# Surrogate-model predictions for materials that may not exist

Formula & Symmetry & Functional & Predicted least direct gap [eV] \\
\hline
Au$_4$SnS$_2$F$_4$ & #128 & ML-HSE & 2.18 \\